Estimated by a model fitted to DFT

ML-r2SCAN+rVV10 predicts that P6/mmm AlB2(10-11) on I4/mmm SrGa4(101) has a W_sep of 1.8 J/m2.

ML-r2SCAN+rVV10 predicts that tetragonal TeO2(100) deposited on orthorhombic ThS2(011) has a W_sep of 0.9 J/m2.

ML-r2SCAN+rVV10 gives cubic BaSnO3(110) deposited on rhombohedral Ba2BiSbO6(01-12) a W_sep of 1.1 J/m2.

ML-r2SCAN+rVV10 predicts that fcc Rh(100) deposited on monoclinic Ir4Si5(10-1) has a W_sep of 4.3 J/m2.

ML-r2SCAN+rVV10 predicts that P63/mmc RhTe(10-10) on P-3m1 Ta2C(01-11) has a W_sep of 2.2 J/m2.

ML-r2SCAN+rVV10 gives rhombohedral CaPtF6(01-12) deposited on α-BiTaO4(010) a W_sep of 0.3 J/m2.

ML-r2SCAN+rVV10 gives P4/mmm FePd(101) on P6/mmm HfB2(10-11) a W_sep of 4.1 J/m2.

ML-r2SCAN+rVV10 predicts that orthorhombic YSi(010) deposited on rhombohedral KYS2(10-11) (remark: this method failed a lab check: work of separation) has a W_sep of 0.6 J/m2.

ML-r2SCAN+rVV10 gives tetragonal Hf3Ge2(111) deposited on hexagonal GaN(10-10) (remark: this method failed a lab check: work of separation) a W_sep of 3 J/m2.

ML-r2SCAN+rVV10 predicts that Sr(001) on LiNbO3(11−20) (lithium niobate structure) (remark: this method failed a lab check: a work of adhesion's change between two substrates) has a W_sep of 1.5 J/m2.

ML-r2SCAN+rVV10 gives orthorhombic RuSb2(010) deposited on monoclinic LaNbO4(110) a W_sep of 0.5 J/m2.

ML-r2SCAN+rVV10 gives I4/mmm In(101) on P6/mmm LaCu2(0001) a W_sep of 2.1 J/m2.